Estimates, from a fitted model

Each compound, then its ML-estimated bulk modulus [GPa]
GaN0.8C0.2 is 190
Ba3Al2Ge3O12 is 90
Sm2Ga4O9 is 170
Mn0.95Co0.05PS3 is 33
Fe0.75Ga0.25Cl3 (Pmmn) is 16
Mn2Tl1.72Cd0.28O7 is 200
Y3PbN is 90
TbGaO3 is 190
Cd2Co12As7 (Pnma) is 150
LiBCF6 is 11
Mg0.975Al0.102Si0.7837Ge0.1383O2.974 is 150
Gd0.92Er0.08In3B0.35 is 66
Pr0.2Nd1.8Sn2O7 is 190
As2InLi3 is 43
Y2Sr4CN6 is 79
Mn7ScO12 (C2/m) is 180